Compound & Space group & Method & Incompressibility [GPa] \\
\hline
tetragonal YNi2Zn2 & I4/mmm & ML-DFT (r2SCAN) & 111 \\
AuSiBi & R-3m & ML-r²SCAN+rVV10 & 70 \\